Neural-network predictions for possibly hypothetical materials (not first-principles results)

We ran ML-r2SCAN+rVV10 on Sc4Te3Pt6Se4 (space group Cmmm) and found that its width of the energy range where the principal components of Re ε differ in sign is 0.004 eV.
We ran ML-r²SCAN on Rh2Zn4ScY3 (space group I4/m) and found that its α_s (opaque sample) is 39.8 %.
We ran ML-r²SCAN on Ca4Y9Zr3Ru8 (space group I-42m) and found that its Im ε_inter at ħω = 3 eV is 14.1.
We ran ML-r²SCAN on Nd3NaGeS7 (space group P63) and found that its effective mass of the hole polaron is 1.83 m_e.
When W9Ti8N11 (space group P-3) is calculated with ML-r²SCAN, the net spin moment is 0.000 Bohr magnetons per atom.
We ran ML-r2SCAN+rVV10 on CdRb3Sb3SO6 (space group P21/m) and found that its lattice vibrational free energy at 298 K is -11 meV per atom.
We ran ML-r²SCAN on Ba9Ca3Be4O16 (space group Pmn21) and found that its square of the maximum thickness-mode electromechanical coupling factor is 0.38 %.
When MgAl2SbAsSe4 (space group P3m1) is calculated with ML-r2SCAN+rVV10, the estimated smallest direct band-gap energy E_g,dir is 1.59 eV.